Task: estimate the ML-r2SCAN+rVV10 result for Na2InAlSn4 (Cc).
Answer: static dielectric constant 26.9

Task: estimate the ML-r2SCAN result for Zn3In2O6 (P21/m).
Answer: static dielectric constant 12.6

Task: estimate the ML-r2SCAN+rVV10 result for ScSbS3 (P21/c).
Answer: static dielectric constant 18.3

Task: estimate the ML-r2SCAN result for cubic Ge3N4 (I-43d).
Answer: static dielectric constant 10.8

Task: estimate the ML-r2SCAN result for orthorhombic Na2Ni3S4 (Fddd).
Answer: static dielectric constant 11.8

Q: What does ML-r2SCAN and r2SCAN+rVV10 give for triclinic CsKSe (P-1)?
A: The static dielectric constant is 7.5.

Task: estimate the ML-r2SCAN+U and HSE06 result for triclinic ZnNiFeGaO5 (P-1).
Answer: static dielectric constant 11.3

Q: What does ML-HSEsol give for orthorhombic In2BiN3 (Cmc21)?
A: The static dielectric constant is 18.8.

Task: estimate the ML-r2SCAN and r2SCAN+rVV10 result for Y2Zn3In4Te6Se6 (P-3).
Answer: static dielectric constant 11.8

Q: What does ML-r2SCAN give for monoclinic Al2TiO5 (C2/c)?
A: The static dielectric constant is 32.4.

Task: estimate the ML-r2SCAN result for monoclinic Fe6Cu5O14 (C2/c).
Answer: static dielectric constant 16.9

Task: estimate the ML-r2SCAN+U and HSE06 result for Ca2SiWO6 (Fmm2).
Answer: static dielectric constant 13.9

Q: What does ML-r2SCAN, with HSE06's ε∞ give for hexagonal CaLa4Si3O13 (P63)?
A: The static dielectric constant is 15.6.

Task: estimate the ML-r2SCAN result for orthorhombic In2GeTe2O9 (Imm2).
Answer: static dielectric constant 19.1

Q: What does ML-r2SCAN give for Ce2O(PO4)2 (Cmce)?
A: The static dielectric constant is 12.5.

Task: estimate the ML-r2SCAN+U and HSE06 result for rhombohedral CaMgVF6 (R3m).
Answer: static dielectric constant 5.56